Provenance: each value below was estimated by a machine-learned model emulating the named method, and none was calculated or measured. Some random noise has been added.

At the ML-estimated HSE06 level, the binding energy Eb for neutral pair from neutral constituents (isolated defects minus complex) for a beryllium–palladium defect pair (Be(Ge)–Pd(i)) in diamond-cubic Ge (Fd-3m) is 1.38 eV.
With the ML-estimated HSE06 functional, the binding energy (positive if they attract) (between neutral defects) for a complex of a Sn-on-Ca substitution and a P-on-F substitution in cubic CaF2 (calcium fluoride) (Fm-3m) works out to about 5.7 eV.
Using ML-estimated r²SCAN, we find that the segregation energy for an interface between CuS$_{2}$ and Si(001) containing interstitial hafnium (remark: an idealized interface) is -4.0 eV.
The table lists the ML-estimated r²SCAN segregation energy (minimum dopant energy over interface sites minus its energy within the semiconductor) for interstitial oxygen where Sc$_{0.9}$Al$_{0.1}$O$_{1.5}$ meets Si(001) (remark: an idealized interface; a learned potential made the glass) as -0.98 eV.
If ML-estimated r²SCAN is used for the manganese interstitial at the interface between Al$_{0.6}$Si$_{0.4}$O$_{1.7}$ and Si(001) (remark: an idealized interface; a learned potential made the glass), the resulting best-site segregation energy is about 1.11 eV.
The pairing energy (> 0 is attractive) for neutral pair from neutral constituents that ML-estimated HSE06 assigns to interstitial Hf next to interstitial Ni in rhombohedral LaAlO3 (R-3c) is 0.7 eV.
The table lists the ML-estimated HSE06 binding energy (positive if they attract) (between neutral defects) for the ruthenium-lithium pair (Ru_Ga–Li_i) in CuAu-I ordered In0.5Ga0.5As (an ordered alloy) as 0.2 eV.
For the Se-Au pair (Se_Ge–Au_Ge) in zinc-blende Si₀.₅Ge₀.₅ (F-43m, ordered arrangement of the alloy atoms), we find the ML-estimated HSE06 binding energy (positive if they attract) (between neutral defects) to be 1.0 eV.
The ML-estimated r²SCAN data give the relaxed separation work for the Sn(100)/AlF$_{3}$(01$\bar{1}$2) interface after the addition of manganese at 2/3 monolayer coverage (remark: not checked against measurements) as 0.2 J m-2.
Question: For the PV complex in α-Ge with an interstitial hafnium atom attached, what is the sequential binding energy (energy with which the preformed neutral cluster holds one further neutral interstitial) in ML-estimated HSE06? Answer: about 3.8 eV.
If ML-estimated r²SCAN is used for an interface between RhGe (MnP type) and Si(001) containing substitutional zinc on the Si site (remark: an idealized interface), the resulting energy of segregation (dopant at the optimal interface site minus dopant in the semiconductor) is -1.72 eV.
For the segregation energy (final minus initial energy as the dopant leaves the semiconductor interior for the best interface site) for an interface between Ta and Si(001) containing the Sc_i defect (remark: an idealized interface), the ML-estimated r²SCAN value is -2.11 eV.
The ML-estimated HSE06 binding energy of the complex for neutral pair from neutral constituents (energy released on pairing) for the Cd–Sc complex (CdZr–ScSi) in zircon (ZrSiO4) is -0.3 eV.
Based on ML-estimated r2SCAN+rVV10, the impurity-modified work of separation for Al$_{3}$Sc(111)/HfSi(210) with a sheet density of 4.7e14 boron atoms per cm² between film and substrate (remark: this method has passed no lab check, and failed one on pairs that react) is estimated at about 2.4 J m-2.
For the O-Zr pair (O(Sb)–Zr(Ga)) in zinc-blende gallium antimonide, the binding energy (positive if they attract) (between neutral defects) expected from ML-estimated HSE06 is 1.6 eV.
For the dopant segregation energy (positive if the dopant prefers the semiconductor interior to every interface site) of the NbGe$_{2}$/Si(001) interface with a single gallium atom replacing Si (remark: an idealized interface), ML-estimated r²SCAN yields about -0.9 eV.
[ML-estimated HSE06] The binding energy of the complex for neutral pair from neutral constituents (positive = bound) for the vacancy–Pt complex (V_O–Pt_N) in sinoite (Si2N2O) is 2.2 eV.
